LiInW2O8 (C2/c) | ML-DFT-r2SCAN | electronic contribution to the dielectric constant from r2SCAN: 4.42
LaMg3Zn (P2_1/m) | ML-DFT-r2SCAN | plasma frequency ω_p: 2.98 eV
K4CdAsP (Cm), K_Cd + Cd_K antisite pair, charge: 0 | ML-r²SCAN+rVV10 | energy required to interchange two atoms on nearby lattice sites: 1.27 eV
Sc3Mo3B4 (111) surface (Amm2) | ML-DFT-r2SCAN | surface formation energy: 2.38 J m⁻²
GeSbSe3 (R3m) | ML-DFT-r2SCAN | bulk resistivity at room temperature: 73 micro-ohm cm
Sn (R-3m), dilute Cr solute | ML-r²SCAN+rVV10 | solution energy E_sol (elemental solute reference): 1.46 eV
Ti2Mg3Cu3 (10-10) surface (R32) | ML-DFT-r2SCAN | ΔE_O* (r2SCAN): -3.07 eV
amorphous K81P13Al6 oxide | ML-DFT-r2SCAN (remark: a learned potential made the glass) | total dielectric constant (electronic + ionic): 9.0